These calculated values have been blurred a little, so none is exact.

The approximate HSE06 value of the impurity energy at the interface relative to the Ge interior for Be in place of Ge or Si at the interface of Si0.5Ge0.5 on Ge(001) (1.55×10¹⁴ per cm²) (remark: the alloy is an ordered stand-in) is 0.1 eV.
In this work, the E_bind for (Mg_Hf-Ti_Hf)³⁻ formed from Mg_Hf²⁻ + Ti_Hf¹⁻ (energy released on pairing) for magnesium substituting for hafnium paired with titanium substituting for hafnium in monoclinic ordered Hf0.5Zr0.5O2 (Pc, monoclinic, compositionally ordered alloy) at the approximate r2SCAN level is about -0.42 eV.
In the approximate HSE06 description of the antimony–vacancy pair in Ge, the E_bind for EF at the CBM (energy released on pairing) is about 1.92 eV.
Estimated 3D migration energy Em (upper bound) for Ag migration by the interstitial mechanism in HfO2 (Pca21, polar orthorhombic, charge +1) (approximate r2SCAN): about 2.4 eV.
Checked the approximate r²SCAN+rVV10 with HSE06 band edges barrier height ΦBp for Pnma IrGe(001) on P63mc ZnO(11-20) (remark: this method failed a lab check: a barrier's change between two metals on one substrate) and got about 2.84 eV.
What does approximate HSE06 give for the E_bind for neutral pair from neutral constituents (energy released on pairing) of barium substituting for hafnium paired with niobium substituting for hafnium in monoclinic HfO2 (remark: the host may rearrange around Ba_Hf(0))? about 3.00 eV.
The approximate HSE06 number for the energy of an interstitial in Si0.5Ge0.5 away from the interface, relative to the main interface site of the Si0.5Ge0.5/Si(110) interface containing Na interstitials (1.19×10¹⁴ atoms/cm²) (remark: the alloy is an ordered stand-in) is 0.1 eV.
In approximate HSE06, the E_bind for neutral pair from neutral constituents (energy released on pairing) associated with calcium substituting for gallium paired with a hydrogen interstitial defect in GaN is 4.17 eV.
The metastable (2+/3+) level relative to the valence band maximum obtained with approximate r2SCAN for F on O's site next to a vacancy of O in rutile GeO2 (P42/mnm) is 1.32 eV.
Within the approximate r²SCAN (Ansatz, relaxing) approximation, the E_seg per defect for the Ru(10-11) GB with C_i at site 2 takes the value about -1.0 eV.
